# Approximate values from a learned model for possibly hypothetical materials

compound, space group, theory, result
triclinic MoCrO₃, P1̄, "ML-HSE06, on the structure from r2SCAN+U+rVV10", electronic permittivity 6.56
monoclinic yttrium orthoniobate (YNbO₄), C2/c, ML-DFT-r2SCAN, electronic permittivity by r2SCAN 4.52
monoclinic LiTm₂CsSe₄, P2₁, ML-r2SCAN and r2SCAN+rVV10, electronic permittivity 5.30
K4PaTa3O12, Im-3m, ML-r2SCAN and HSE06, electronic permittivity 4.26
tetragonal ZnCaGe₂P₄, I4̄, ML-DFT-r2SCAN, electronic permittivity by r2SCAN 10.2
monoclinic La₃BaAs₃S, C2/c, ML-DFT-r2SCAN, electronic permittivity 11.0
rhombohedral IrBiBa₃O₆, R3̄c, ML-DFT-HSE06, electronic permittivity 4.96
rhombohedral bismuth scandium oxide (BiScO₃), R3̄, ML-DFT-r2SCAN, electronic permittivity by r2SCAN 4.73